Approximate values from a learned model for possibly hypothetical materials

ML-HSE06+SOC run on In0.0625Al0.9375As0.4375P0.5625/Al0.125Ga0.875As0.75Sb0.25 on GaAs(001) (remark: this method failed a lab check) finished: electron barrier from In0.0625Al0.9375As0.4375P0.5625 into Al0.125Ga0.875As0.75Sb0.25 = 0.26 eV
ML-r2SCAN+rVV10 run on amorphous B63C37 at 1.868 g/cm³ (remark: a learned potential made the glass) finished: E = 199 GPa
ML-r²SCAN run on AlAuO6Te (P-31c) (remark: without LO-TO splitting) finished: top zone-centre optical mode = 722 cm-1
ML-r²SCAN run on K2NaAlO3 (P-1) (remark: without LO-TO splitting) finished: top zone-centre optical mode = 789 cm-1
ML-r2SCAN+rVV10 run on Hf2O7W (Pc), (010) surface finished: IP = 7.66 eV
ML-r2SCAN+rVV10 with HSE06 band edges run on monolayer InSe on Cr(110) (remark: this method failed a lab check) finished: electron barrier height = 0.93 eV
ML-G0W0 with spin-orbit coupling run on Ge2SiSn21Te48 (P1) finished: estimated bandgap = 0.70 eV
ML-r2SCAN+rVV10 run on rhombohedral PtTe(0001)/cubic Gd2O3(110) (remark: this method failed a lab check) finished: work of separation per unit area = 0.50 J m⁻²
ML-HSE06+SOC run on GaAs/In0.5625Al0.4375As0.5625P0.4375 interface on a (001) GaAs substrate (remark: this method failed a lab check) finished: hole barrier from GaAs into In0.5625Al0.4375As0.5625P0.4375 = 0.29 eV
ML-r²SCAN run on AsN39Sn2Zn20Zr18 (P1) finished: estimated bandgap = 1.49 eV
ML-HSE06 run on amorphous 65.8SiO2-24.2Al2O3-10.1Ta2O5 (mol%) (remark: a learned potential made the glass) finished: estimated E_g (with band tails) = 5.09 eV
ML-r²SCAN run on CsIrLaMg2Zn2 (Pm) finished: bulk modulus K = 25.8 GPa
ML-r²SCAN run on C4Ir6Mg3Rb9Y3 (P-4m2) finished: formation energy from the elements = -0.15 eV per atom
ML-HSE06 run on AlBaFO4Si (P21/c) finished: electronic contribution to the dielectric constant = 2.54
ML-r²SCAN run on CNZr3 (Cmcm), (010) surface finished: surface energy per unit area = 2.04 J m⁻²
ML-r²SCAN run on H9LaSr3 (P3m1) finished: electron effective mass m* = 0.99 m_e